Formula, Method, Remark, Young's modulus [GPa]
As27Sb33Te40 glass, ML-r²SCAN+rVV10, a learned potential made the glass, 23.5